Formula  Space group  Functional  Remark  Result
PrSn2As6  Pa-3  ML-DFT (r2SCAN)  -  shear modulus 22 GPa
Zn0.3125Cd0.6875Te/Zn0.8125Cd0.1875Te heterojunction, pseudomorphic on ZnTe(001)  -  ML-HSE06+SOC  this method failed a lab check  electron barrier from the first layer into the second 0.3 eV